* In0.75Al0.25As/InAs0.75Sb0.25 on InP(001): ML-HSE06 + spin-orbit coupling (remark: this method failed a lab check) electron barrier from the first layer into the second -0.28 eV
* Sc5SnS4 (I4/m), S migration by the vacancy mechanism, path: the easiest: ML-r2SCAN on a learned potential's paths migration barrier 2.57 eV